NbAu4Zn3 (space group P4/mmm)
functional: ML-r2SCAN meta-GGA
predicted band gap: 0.00 eV

Na5BePI4 (space group R-3m), (01-18) surface
functional: ML-r²SCAN+rVV10
surface energy: 0.28 J/m2

Immm V3B4(001) on Pmc21 AlInN2(010) [wurtzite (10-10)]
functional: ML-r²SCAN+rVV10 with HSE06 band edges
remark: this method failed a lab check
electron barrier: 0.35 eV

Sr$_2$PbSiO$_6$ (space group P$\bar{4}$m2)
functional: ML-DFT (PBEsol)
bulk modulus: 138 GPa

BaLaAuSe$_3$ (101) (space group Pnma), from the bulk band edges
functional: ML-r²SCAN+rVV10
ionization energy: 5.54 eV

BaSiN$_2$ (space group Pbca), N$_\text{i}$
functional: ML-HSE06 hybrid DFT
remark: further charges may be stable
transition level above valence band (+1/0): 0.79 eV

HfSn–a-ZrO$_2$ interface
functional: ML-r2SCAN meta-GGA
remark: a learned potential made the glass; this method failed a lab check
effective work function: 3.74 eV

Na$_2$Hf$_3$S$_6$ (201) (space group C2/m)
functional: ML-r2SCAN meta-GGA
surface energy: 0.49 J/m2

Rb$_2$AgNbS$_4$ (space group Fddd), Zn$_\text{S}$
functional: ML-HSE06 hybrid DFT
remark: further charges may be stable
transition level above valence band (0/-1): 2.67 eV

ZnVGeO$_5$ (space group C2/c)
functional: ML-HSE06 hybrid DFT
electronic permittivity: 4.49

Im-3m Na(110) on I-42d AgGaS2(101)
functional: ML-r²SCAN+rVV10
remark: this method failed a lab check
work of separation: 1.14 J/m²

BaY$_3$F$_{11}$ (space group I4$_1$32)
functional: ML-r2SCAN meta-GGA
hole mass: 12.4 m_e